ML estimates for real and hypothetical materials (not calculations):

Sn(100) on GaPO4(01−12) | ML-r2SCAN+rVV10 with HSE06 band edges | electron barrier: 2.42 eV
NiAl(110) on ZnGa2O4(001) | ML-r2SCAN+rVV10 with HSE06 band edges | electron barrier: 0.59 eV